These calculated values have been blurred a little, so none is exact.

The predicted segregation energy from bulk Al0.25Ga0.75N for Be substituting for Al or Ga at the Al0.25Ga0.75N/GaN(0001) interface (2.85×10¹⁴ cm⁻²), using approximate r2SCAN meta-GGA, is about -0.07 eV.
Approximate HSE06 hybrid DFT segregation energy from bulk In0.5Ga0.5As for C incorporated on the As sublattice at the In0.5Al0.5As-on-In0.5Ga0.5As(001) interface (1.44×10¹⁴ cm⁻²): -0.3 eV.
Next is Se in place of Ge at the interface of GaAs on Ge(110) (1.46×10¹⁴ per cm²), where approximate HSE06 hybrid DFT puts the segregation energy from bulk Ge at -0.4 eV.
Property: segregation energy from bulk Ge; system: an interfacial Te_Ge or Te_Si defect in the Ge/Si(110) heterostructure (1.59×10¹⁴ cm⁻²); approximate r2SCAN meta-GGA value: about 0.01 eV.
Applied to Be substituting for Al or Ga at the Al0.25Ga0.75As/GaAs(001) interface (1.56×10¹⁴ cm⁻²), approximate HSE06 hybrid DFT gives the segregation energy from bulk GaAs as 0.05 eV.
Property: segregation energy from bulk GaAs; system: C substituting for As or P at the In0.5Ga0.5P/GaAs(001) interface (1.56×10¹⁴ cm⁻²); approximate HSE06 hybrid DFT value: 0.06 eV.
